Estimates, from a fitted model

ML-estimated formation enthalpy [eV/atom]
La2AlCr9 is 0.05
SiNi6O8 is -1.6
MgB2Ni is -0.29
GdYbO3 (No. 185) is -3.8
Ca(PF6)2 is -3.1
CaMg is -0.11
SbSeF is -1.1
Co0.1675Cu0.5025O2 is -0.33
Yb8Ag2Te7 is -1.5
Mn1.9Zn1.1O4 is -2.0
Tb2Ni2Si (No. 127) is -0.67
CdPt is -0.38
Na3TlH6 is -0.10
La1.9Gd0.1O5C is -3.2
Tb4Sn4Os3O20 is -2.4
Dy2Pd2Sn is -1.0
Ca2TaN3 is -1.4
RbNb3 is 0.24
Cs8KO13 is -1.2
Li3K(MoO4)2 is -2.3
BiNi5 is -0.01
RbMnS4 is -0.8
Rb4Sr2MgTi4O13 is -3.0
CrFO is -2.7
NaCd13 is -0.03
Ni0.95Zn0.05O is -1.3
CaO6 is -0.8
B4SbF9 (Pnma) is -2.6
C3I is 0.42
TaC2 is -0.33
La3DySe2O4 is -3.5
La2Zr1.7Ce0.3O7 is -3.9